Within ML-r²SCAN+rVV10 with HSE06 band edges, I41/amd BaCu2O2(100) on P63/mmc Al5C3N(0001) is found to have a valence band lineup (BaCu2O2 measured from Al5C3N) of -0.51 eV.
Within ML-HSE06, a (001) slab of tetragonal Ca3Al2O6 (I4/mmm) (from the bulk band edges) is found to have an IP of 5.14 eV.
Within ML-HSE06, hexagonal Tl6O(AsO4)Br (P63mc) is found to have a predicted E_g of 2.65 eV.
Within ML-HSE06, orthorhombic TiZnCdO4 (Cmm2) is found to have a high-frequency dielectric constant of 4.60.